Estimates from a network trained on simulations for possibly hypothetical materials (not simulated directly)

ML-r2SCAN run on titanium(II) selenide (space group P63/mmc) finished: interband imaginary permittivity ε″ at 0.75 eV = 38
ML-r2SCAN run on AuPtTi7V7Zn (space group P4mm) finished: interband imaginary permittivity ε″ at 0.75 eV = 54
ML-r2SCAN run on AsMgPd4Sr (space group P4/mmm) finished: interband imaginary permittivity ε″ at 0.75 eV = 33
ML-r2SCAN+rVV10 run on SrIr2Bi2 (space group I4/mmm) finished: interband imaginary permittivity ε″ at 0.75 eV = 29
ML-r2SCAN run on Hf3ScZr2 (space group P6mm) finished: interband imaginary permittivity ε″ at 0.75 eV = 48
ML-r2SCAN run on La2YPt2AuIn3 (space group Amm2) finished: interband imaginary permittivity ε″ at 0.75 eV = 24
ML-r2SCAN run on FrCu3F9 (space group P6/mmm) finished: interband imaginary permittivity ε″ at 0.75 eV = 1.9
ML-r2SCAN run on Si4Ta3W (space group Amm2) finished: interband imaginary permittivity ε″ at 0.75 eV = 47